Machine-learning estimates, not calculations

estimated r²SCAN gives diffusion of interstitial gold in elemental silicon (Si) (Fd-3m) (diamond-cubic, q=-1) a migration barrier of 0.62 eV.